Machine-learning estimates (not first-principles results):

monoclinic Sr2Y4Zn3Ni9 [Cm, #8] / ML-r2SCAN / ρ_0λ product 20 ×10⁻¹⁶ Ω m²
tetragonal AgAu4Cu8 [I4/mcm, #140] / ML-r2SCAN / ρ_0λ product 11 ×10⁻¹⁶ Ω m²